Estimates from a network trained on simulations for real and hypothetical materials (not first-principles results):

Task: estimate the ML-r²SCAN+rVV10 result for Ca2CsSe3(010) [No. 71].
Answer: workfunction 4.50 eV

Task: estimate the ML-r²SCAN+rVV10 result for thorium diantimonide(001) [No. 129].
Answer: workfunction 4.83 eV

Task: estimate the ML-DFT (r2SCAN) result for In3Ga2Fe4Sc3(11-1) [No. 8].
Answer: workfunction 3.81 eV

Task: estimate the ML-DFT (r2SCAN) result for the (100) surface of Ra16AsP7 [Pnma].
Answer: workfunction 2.22 eV

Task: estimate the ML-DFT (r2SCAN) result for MoV2C3(0001) [No. 187].
Answer: workfunction 3.91 eV

Q: What does ML-DFT (r2SCAN) give for USc4TeBr4(001) [No. 10]?
A: The workfunction is 3.52 eV.

Q: What does ML-DFT (r2SCAN) give for Au6Ag3Ni3Cu2Mn6(110) [No. 123]?
A: The workfunction is 4.51 eV.

Q: What does ML-DFT (r2SCAN) give for Zn2Y(013) [No. 74]?
A: The workfunction is 3.52 eV.

Task: estimate the ML-DFT (r2SCAN) result for V5P3(110) [No. 140].
Answer: workfunction 4.40 eV

Q: What does ML-r²SCAN+rVV10 give for Au2Y3Sb(01-12) [No. 164]?
A: The workfunction is 3.54 eV.

Task: estimate the ML-DFT (r2SCAN) result for ScRbCs2(011) [No. 2].
Answer: workfunction 1.93 eV

Task: estimate the ML-r²SCAN+rVV10 result for Sn4IrLu5(100) [No. 87].
Answer: workfunction 3.89 eV

Task: estimate the ML-DFT (r2SCAN) result for the (100) surface of TiRuPdAl [P4mm].
Answer: workfunction 4.13 eV

Q: What does ML-r²SCAN+rVV10 give for Ag2Pd(001) [No. 63]?
A: The workfunction is 4.73 eV.

Q: What does ML-DFT (r2SCAN) give for Ti3Fe(211) [No. 123]?
A: The workfunction is 3.65 eV.

Task: estimate the ML-DFT (r2SCAN) result for the (100) surface of FeNi14Zn [Amm2].
Answer: workfunction 4.80 eV

Task: estimate the ML-DFT (r2SCAN) result for CuAs(21-30) [No. 194].
Answer: workfunction 4.80 eV

Task: estimate the ML-DFT (r2SCAN) result for the (111) surface of BaIrGe2 [Cmcm].
Answer: workfunction 3.37 eV

Task: estimate the ML-DFT (r2SCAN) result for the (001) surface of SrAg2Sn2 [I4/mmm].
Answer: workfunction 3.76 eV

Q: What does ML-r²SCAN+rVV10 give for Al4S3(10-17) [No. 166]?
A: The workfunction is 4.14 eV.

Q: What does ML-DFT (r2SCAN) give for FeMn(001) [No. 123]?
A: The workfunction is 3.96 eV.

Task: estimate the ML-DFT (r2SCAN) result for Zn2Cu2La(114) [No. 139].
Answer: workfunction 3.47 eV

Task: estimate the ML-DFT (r2SCAN) result for Fe2IrCo2(001) [No. 139].
Answer: workfunction 4.30 eV

Task: estimate the ML-DFT (r2SCAN) result for ordered Mg0.5Zn4.5Ag(10-14) [No. 166].
Answer: workfunction 4.25 eV